Machine-learning estimates for materials that may not exist (not first-principles results)

With ML-r²SCAN, we obtain for Zn₂CuAl₈ [C2/m] a speed of sound (longitudinal) of 5.93 km s⁻¹.
With ML-r²SCAN, we obtain for PbPdTi [F4̄3m] a speed of sound (longitudinal) of 4.18 km s⁻¹.
With ML-r²SCAN, we obtain for Sn₂PdRuSr [R3m] a speed of sound (longitudinal) of 3.98 km s⁻¹.
Calculations on InPtCo₂ [C2/m] with ML-r²SCAN yield a speed of sound (longitudinal) of 4.34 km s⁻¹.
With ML-r²SCAN, we obtain for PdCu₄ZrY₅ [P6₃mc] a speed of sound (longitudinal) of 4.20 km s⁻¹.
Calculations on LiGaO₄H₄ [Pbca] with ML-r²SCAN yield a speed of sound (longitudinal) of 5.11 km s⁻¹.
With ML-r²SCAN, we obtain for Rh₁₂Pd₂Al₅Ca [P2/m] a speed of sound (longitudinal) of 5.75 km s⁻¹.
Calculations on Ga₃Pt₈Ge [Pm] with ML-r²SCAN yield a speed of sound (longitudinal) of 4.06 km s⁻¹.